Estimates, from a fitted model

In MnLaSb3 (Pbcm, no. 57) the ML-estimated bulk modulus is 65 gigapascals at room temperature.

In PbTe0.99Br0.01 (Fm-3m, no. 225) the ML-estimated band gap is 0.20 electronvolts at room temperature.

In Ir0.04Ga1.96SiGeS6 (Fdd2, no. 43) the ML-estimated band gap is 2.50 electronvolts at room temperature.

In Gd2SeS2 the ML-estimated enthalpy of formation from the elements is -2.21 eV/atom at room temperature.

In Rh3RuLaSb12 the ML-estimated elastic constant C11 is 190 GPa at room temperature.

In Sc0.99La0.01TaO4 the ML-estimated band gap is 5.20 electronvolts at room temperature.

In GaK3P2 the ML-estimated band gap is 1.57 electronvolts at room temperature.

In AgSe the ML-estimated band gap is 0.90 electronvolts at room temperature.